Estimated by a model fitted to DFT

crystal; symmetry; case; theory; result
wurtzite GaN; P63mc; Be on Ga's site next to interstitial vanadium (V, which isn't a vacancy); surrogate hybrid DFT (HSE06); binding energy for (Be_Ga-vanadiumᵢ)⁺² formed from Be_Ga⁻¹ + vanadiumᵢ⁺³ (> 0 is attractive) 2.74 eV
CuAu-I ordered InGaAs₂; -; P_Ga–Se_As, compositionally ordered alloy; ML-hybrid DFT (HSE06); binding energy for Fermi energy at mid-gap (> 0 is attractive) 0.15 eV
4H-SiC; -; complex formed by a carbon monovacancy and the vanadium interstitial; ML-hybrid DFT (HSE06); binding energy for (V_C-vanadiumᵢ)⁺³ formed from V_C⁺² + vanadiumᵢ⁺¹ (> 0 is attractive) 1.32 eV
Si; -; complex formed by the cobalt interstitial and the vanadium interstitial; estimated hybrid DFT (HSE06); binding energy for (Coᵢ-vanadiumᵢ)⁰ formed from Coᵢ⁰ + vanadiumᵢ⁰ (> 0 is attractive) 0.93 eV
Ge; -; Zn_Ge–V_Ge; surrogate hybrid DFT (HSE06); binding energy for Fermi energy at the conduction band edge (> 0 is attractive) -0.1 eV
h-BN; P63/mmc; C on B's site next to Zr on B's site; estimated hybrid DFT (HSE06); binding energy for (C_B-Zr_B)⁺² formed from C_B⁺¹ + Zr_B⁺¹ (> 0 is attractive) -0.36 eV
tetragonal rutile SnO₂; -; Hf_Sn–Mg_Sn; surrogate hybrid DFT (HSE06); binding energy for (Hf_Sn-Mg_Sn)⁰ formed from Hf_Sn⁰ + Mg_Sn⁰ (> 0 is attractive) 0.53 eV
zinc-blende GaAs; F-43m; Mg on Ga's site next to interstitial F; ML-predicted hybrid DFT (HSE06); binding energy for Fermi energy at mid-gap (> 0 is attractive) 0.01 eV
HfO₂; Pca2₁, no. 29; La_Hf–S_O; ML-predicted hybrid DFT (HSE06); binding energy for Fermi energy at the conduction band edge (> 0 is attractive) 0.22 eV
beta-Si₃N₄; P6₃/m, no. 176; Na_Si–Ti_Si; surrogate hybrid DFT (HSE06); binding energy for Fermi energy at the valence band edge (> 0 is attractive) 0.56 eV
bixbyite In₂O₃; Ia3̄, no. 206; Beᵢ–Coᵢ; ML-predicted hybrid DFT (HSE06); binding energy for (Beᵢ-Coᵢ)⁺¹ formed from Beᵢ⁺² + Coᵢ⁺¹ + 2 e⁻ (> 0 is attractive) -0.23 eV
rhombohedral perovskite LaAlO₃; -; Sr_Al–Crᵢ; ML-hybrid DFT (HSE06); binding energy for Fermi energy at the valence band edge (> 0 is attractive) -0.6 eV